According to ML-r2SCAN, tetragonal ordered Hf0.5Zr0.5Co (P4/mmm, No. 123) has a reflectance (650 nm) of 42.8 %.